{"formula": "amorphous AlWOx (Al:W = 53:47)", "xc": "ML-r²SCAN with HSE06's shift", "remark": "a learned potential made the glass; this method failed a lab check", "estimated Tauc gap [eV]": 4.32}
{"formula": "amorphous La–Sn–Ge–Se (28 at.% La, 16 at.% Sn, 21 at.% Ge and 35 at.% Se)", "xc": "ML-r²SCAN with HSE06's shift", "remark": "a learned potential made the glass; this method failed a lab check", "estimated Tauc gap [eV]": 1.35}
{"formula": "amorphous Ta58W28Ti14 oxide", "xc": "ML-r²SCAN with HSE06's shift", "remark": "a learned potential made the glass; this method failed a lab check", "estimated Tauc gap [eV]": 4.16}
{"formula": "amorphous TaBiOx (Ta:Bi = 67:33)", "xc": "ML-r²SCAN with HSE06's shift", "remark": "a learned potential made the glass; this method failed a lab check", "estimated Tauc gap [eV]": 4.21}
{"formula": "amorphous Ta57Ga43 oxide", "xc": "ML-r²SCAN with HSE06's shift", "remark": "a learned potential made the glass; this method failed a lab check", "estimated Tauc gap [eV]": 4.86}
{"formula": "amorphous As5Sr13Se75Te7", "xc": "ML-r²SCAN with HSE06's shift", "remark": "a learned potential made the glass; this method failed a lab check", "estimated Tauc gap [eV]": 1.39}
{"formula": "amorphous HfBaAlOx (Hf:Ba:Al = 60:21:19)", "xc": "ML-r²SCAN with HSE06's shift", "remark": "a learned potential made the glass; this method failed a lab check", "estimated Tauc gap [eV]": 5.57}
{"formula": "amorphous As29Ge23B48", "xc": "ML-r²SCAN with HSE06's shift", "remark": "a learned potential made the glass; this method failed a lab check", "estimated Tauc gap [eV]": 1.63}